Surrogate-model predictions

Calculations on a fcc copper(100)/tetragonal praseodymium oxyiodide (001) junction with ML-r2SCAN+rVV10 (remark: this method failed a lab check: work of separation) yield a work per unit area to separate the interface into two free surfaces of 0.41 J m⁻². With ML-r2SCAN+rVV10, we obtain for a cubic copper niobium selenide (110)/orthorhombic bismuth indate (100) junction a work per unit area to separate the interface into two free surfaces of 0.86 J m⁻². With ML-r2SCAN+rVV10, we obtain for Fd-3m Pd13Te3(100) on Pm-3m PbTiO3(100) (remark: this method failed a lab check: work of separation) a work per unit area to separate the interface into two free surfaces of 1.27 J m⁻². Calculations on a rhombohedral KDyS2(10-14)/cubic zinc selenide (110) junction with ML-r2SCAN+rVV10 yield a work per unit area to separate the interface into two free surfaces of 0.56 J m⁻². Calculations on a cubic FeNi3(100)/rutile-type cobalt(II) fluoride (100) junction with ML-r2SCAN+rVV10 (remark: this method failed a lab check: work of separation) yield a work per unit area to separate the interface into two free surfaces of 1.09 J m⁻². With ML-r2SCAN+rVV10, we obtain for a tetragonal Cr5B3(001)/A15 Nb3Te(100) junction a work per unit area to separate the interface into two free surfaces of 4.99 J m⁻². Calculations on a hexagonal CaAgP(10-10)/cubic lead sulfide (100) junction with ML-r2SCAN+rVV10 yield a work per unit area to separate the interface into two free surfaces of 1.15 J m⁻². With ML-r2SCAN+rVV10, we obtain for a rhombohedral bismuth telluride (0001)/orthorhombic antimony trisulfide (100) junction a work per unit area to separate the interface into two free surfaces of 0.2 J m⁻². With ML-r2SCAN+rVV10, we obtain for a cubic ScPt3(111)/cubic NiMnSb(111) junction a work per unit area to separate the interface into two free surfaces of 3.49 J m⁻². Calculations on Pm-3m MgAg(110) on Imma NiFe2O4(100) [spinel (110)] with ML-r2SCAN+rVV10 (remark: this method failed a lab check: work of separation) yield a work per unit area to separate the interface into two free surfaces of 2.05 J m⁻². Calculations on a tetragonal NbPd3(101)/wolframite-type zinc tungstate (110) junction with ML-r2SCAN+rVV10 (remark: this method failed a lab check: work of separation) yield a work per unit area to separate the interface into two free surfaces of 2.83 J m⁻². Calculations on a tetragonal scandium vanadate (101)/rhombohedral NaScO2(10-14) junction with ML-r2SCAN+rVV10 yield a work per unit area to separate the interface into two free surfaces of 1.09 J m⁻².